Surrogate-model predictions

B2 TiRe(100) on top of cubic strontium oxide (100); ML-estimated r²SCAN+rVV10 (remark: this method failed a lab check: work of separation); W_sep 1.27 J m⁻²
hexagonal Hf3Al3C5(0001) on top of rhombohedral NaErS2(0001); ML-estimated r²SCAN+rVV10 (remark: this method failed a lab check: work of separation); W_sep 0.83 J m⁻²
Pm-3m SrTl(111) on P63/mmc Os(0001); ML-estimated r²SCAN+rVV10; W_sep 2.59 J m⁻²
orthorhombic dicobalt silicide (001) on top of cubic scandium trialuminide (110); ML-estimated r²SCAN+rVV10; W_sep 3.48 J m⁻²
Pm-3m MgPd(111) on Fd-3m ZrW2(100); ML-estimated r²SCAN+rVV10; W_sep 3.79 J m⁻²
monoclinic tantalum ditelluride (20-1) on top of cubic cobalt monosilicide (111); ML-estimated r²SCAN+rVV10; W_sep 1.94 J m⁻²
hexagonal dihafnium sulfide (0001) on top of bcc cesium(111); ML-estimated r²SCAN+rVV10; W_sep 1.34 J m⁻²
face-centered cubic nickel(100) on top of rhombohedral SmSI(0001); ML-estimated r²SCAN+rVV10 (remark: this method failed a lab check: work of separation); W_sep 0.71 J m⁻²
hexagonal samarium(0001) on top of trigonal titanium diselenide (0001); ML-estimated r²SCAN+rVV10; W_sep 2.54 J m⁻²
hexagonal tantalum disilicide (0001) on top of tetragonal molybdenum disilicide (101); ML-estimated r²SCAN+rVV10; W_sep 3.33 J m⁻²
monoclinic tantalum diantimonide (10-1) on top of fcc copper(100); ML-estimated r²SCAN+rVV10; W_sep 1.74 J m⁻²
orthorhombic diniobium carbide (100) on top of tetragonal Hf3Ge2(111); ML-estimated r²SCAN+rVV10; W_sep 4.1 J m⁻²
tetragonal manganese dioxide (100) on top of orthorhombic barium metasilicate (001); ML-estimated r²SCAN+rVV10; W_sep 0.94 J m⁻²
cubic lithium telluride (111) on top of cubic sodium sulfide (111); ML-estimated r²SCAN+rVV10; W_sep 0.7 J m⁻²
P-6m2 MoP(10-11) on P42/ncm AuBr(001); ML-estimated r²SCAN+rVV10 (remark: this method failed a lab check: work of separation); W_sep 0.95 J m⁻²
cubic zinc selenide (110) on top of cubic lead selenide (100); ML-estimated r²SCAN+rVV10; W_sep 0.29 J m⁻²
F-43m CdTe(110) on I4/m CsAgO(101); ML-estimated r²SCAN+rVV10; W_sep 0.47 J m⁻²
cubic TiW(100) [bcc (100)] on top of cubic lead selenide (111); ML-estimated r²SCAN+rVV10 (remark: this method failed a lab check: work of separation); W_sep 2.54 J m⁻²
cubic FeNi3(111) on top of orthorhombic PtGeSe(100); ML-estimated r²SCAN+rVV10 (remark: this method failed a lab check: work of separation); W_sep 2.56 J m⁻²
hexagonal rhenium(0001) on top of orthorhombic SrNbO3(010); ML-estimated r²SCAN+rVV10; W_sep 2.64 J m⁻²
cubic LaPd3(110) on top of orthorhombic phosphorus pentoxide (100); ML-estimated r²SCAN+rVV10 (remark: this method failed a lab check: work of separation); W_sep 0.85 J m⁻²
cubic ceria(111) on top of cubic cesium hexachloroplumbate(IV) (111); ML-estimated r²SCAN+rVV10; W_sep 0.41 J m⁻²
bcc sodium(110) on top of rock-salt magnesium oxide (100); ML-estimated r²SCAN+rVV10 (remark: this method failed a lab check: work of separation); W_sep 0.2 J m⁻²
platinum(001) on top of graphite-structured carbon(0001); ML-estimated r²SCAN+rVV10 (remark: this method failed its lab check); W_sep 0.55 J m⁻²
I4/mmm Mn2Au(110) on P212121 BaSiO3(001); ML-estimated r²SCAN+rVV10 (remark: this method failed a lab check: work of separation); W_sep 0.67 J m⁻²
trigonal dititanium oxide (01-11) on top of face-centered cubic silver(110); ML-estimated r²SCAN+rVV10; W_sep 2.24 J m⁻²
tetragonal lanthanum copper oxyselenide (101) on top of orthorhombic silicon disulfide (100); ML-estimated r²SCAN+rVV10; W_sep 0.26 J m⁻²
bcc chromium(100) on top of rock-salt magnesium oxide (100); ML-estimated r²SCAN+rVV10 (remark: this method failed a lab check: work of separation); W_sep 2.23 J m⁻²
cubic ruthenium aluminide (110) on top of wurtz-stannite Cu2CdSiSe4(010); ML-estimated r²SCAN+rVV10 (remark: this method failed a lab check: work of separation); W_sep 1.49 J m⁻²
P21/c MoO2(010) on Fm-3m Ag(111); ML-estimated r²SCAN+rVV10; W_sep 0.8 J m⁻²
fcc platinum(110) on top of orthorhombic Ta5B6(010); ML-estimated r²SCAN+rVV10; W_sep 5.4 J m⁻²
hexagonal YGa2(10-11) on top of hexagonal aluminum diboride (10-11); ML-estimated r²SCAN+rVV10; W_sep 1.87 J m⁻²